Rough figures, taken from calculations and perturbed at random

Compound & Space group & Case & Theory & Remark & Result \\
\hline
4H-SiC & P63mc & P on C's site next to S on C's site & approximate HSE06 & - & (3+/2+) level relative to the valence band maximum 2.25 eV \\
monoclinic ZrO2 & P21/c & Al on Zr's site next to Hf on Zr's site & approximate HSE06 & - & (0/1-) level relative to the valence band maximum 0.52 eV \\
HZO & Pc, No. 7 & (Ti$_{Hf}$ + Ga$_{Hf}$) complex, alloy with ordered site occupancy & approximate HSE06 & the host may rearrange around Ga_Hf–Ti_Hf(+1); the host may rearrange around Ga_Hf–Ti_Hf(+2) & (2+/1+) level relative to the valence band maximum 0.55 eV \\
o-hafnium oxide & Pca2$_{1}$, No. 29 & (O$_{i}$ + O$_{i}$) complex & approximate HSE06 & O_i–O_i(-4) may not be converged & (2-/4-) level relative to the valence band maximum 2.32 eV \\
gallium nitride & - & (Li$_{Ga}$ + Cd$_{Ga}$) complex & approximate HSE06 & the host may rearrange around Cd_Ga–Li_Ga(0) & (0/2-) level relative to the valence band maximum 1.13 eV \\
alpha-Al2O3 & R-3c & Ge on Al's site next to Mg on Al's site & approximate HSE06 & some electrons of Ge_Al–Mg_Al(-3) may be the host's own; some electrons of Ge_Al–Mg_Al(-4) may be the host's own & (3-/4-) level relative to the valence band maximum 7.72 eV \\
zircon-type hafnium silicate & - & (B$_{Si}$ + Al$_{Si}$) complex & approximate HSE06 & Al_Si–B_Si can rearrange into a lower defect & (1-/2-) level relative to the valence band maximum 1.02 eV \\
cassiterite (tin dioxide) & - & (V$_{Sn}$ + F$_{O}$) complex & approximate HSE06 & the host may rearrange around F_O–v_Sn(0); F_O–v_Sn can rearrange into a lower defect & (0/2-) level relative to the valence band maximum 1.66 eV \\
hexagonal boron nitride & - & (H$_{i}$ + V$_{B}$) complex & approximate HSE06 & - & (0/1-) level relative to the valence band maximum 1.65 eV \\
zinc-blende GaAs & F-43m & Be on Ga's site next to a vacancy of Ga & approximate HSE06 & Be_Ga–v_Ga can rearrange into a lower defect & (1-/2-) level relative to the valence band maximum 0.1 eV \\
silicon & - & Se$_{Si}$ & approximate HSE06 & - & (1+/0) level relative to the valence band maximum 0.67 eV \\
2H-WSe2 & P63/mmc & Nb on W's site next to a vacancy of W & approximate HSE06 & - & (1-/2-) level relative to the valence band maximum 1.27 eV \\